SrHfGeO$_5$ (space group C2/c, No. 15) was studied in ML-PBE0, where its ε$_{inf}$ equals 3.30.